# Predictions of a model fitted to DFT for possibly hypothetical materials

rhombohedral Cu3MgSiZn [R3m, #160]; ML-r2SCAN; modulus of rigidity 62 GPa
tetragonal CoNiRh2Ta2Zn2 [P-4m2, #115]; ML-r2SCAN; modulus of rigidity 58 GPa